# Approximate values from a learned model for real and hypothetical materials

ML-r2SCAN+rVV10 with HSE06 band edges gives a rock-salt YC(100) contact on ZnGa$_{2}$O$_{4}$(110) (remark: this method failed a lab check) a Schottky barrier height for electrons of 0.4 eV.
ML-DFT-r2SCAN predicts that the Sc$_{2}$FeIn (210) surface [Fm-3m, #225] has an E$_{surf}$ of 1.4 J/m².
ML-DFT-r2SCAN gives TiTa$_{3}$C$_{2}$Ag$_{2}$ [R-3m, #166] a predicted E$_{gap}$ of 0.0 eV.
ML-r2SCAN+rVV10 predicts that Tl$_{4}$TiS$_{4}$ [P2$_{1}$/c, #14] has a predicted E$_{gap}$ of 2.2 eV.
ML-r2SCAN with HSE06's shift predicts that a-Pb$_{0.29}$Te$_{0.67}$Se$_{0.04}$ (remark: a learned potential made the glass; this method failed a lab check) has a predicted Tauc bandgap E$_{g}$ of 0.7 eV.
ML-DFT-r2SCAN predicts that a film of crystalline TcW on HfO$_{2}$, with 4.5 O/nm² at the interface (remark: a learned potential made the glass; this method failed a lab check) has an effective work function (EWF) of 4.5 eV.
ML-r2SCAN with hybrid band edges gives Hf$_{0.8}$Ti$_{0.2}$O$_{1.22}$N$_{0.52}$/1L MoSe$_{2}$ (remark: a learned potential made the glass; this method failed a lab check) an electron injection barrier of 1.1 eV.
ML-r2SCAN and r2SCAN+rVV10 predicts that Sr$_{4}$OI$_{6}$ [P6$_{3}$mc, #186] has an optical dielectric constant of 3.9.